{"compound": "As", "space_group": "R-3m", "system": "dilute-limit Rh incorporation", "method": "ML-r2SCAN+rVV10", "heat of solution from its element [eV]": 0.00}
{"compound": "Ag6GaAl", "space_group": "R-3", "method": "ML-DFT-r2SCAN", "shear modulus [GPa]": 26.2}
{"compound": "amorphous ZrWB (atomic ratio Zr:W:B = 83:5:12)", "method": "ML-DFT-r2SCAN", "remark": "a learned potential made the glass; the modulus is about 15% above a fully relaxed glass's", "Young's modulus [GPa]": 76}
{"compound": "amorphous Hf–Al–Y–O–N (20.8 at.% Hf, 8.9 at.% Al, 7.4 at.% Y, 56.6 at.% O and 6.3 at.% N)", "method": "ML-DFT-r2SCAN", "remark": "a learned potential made the glass", "static dielectric constant": 17.7}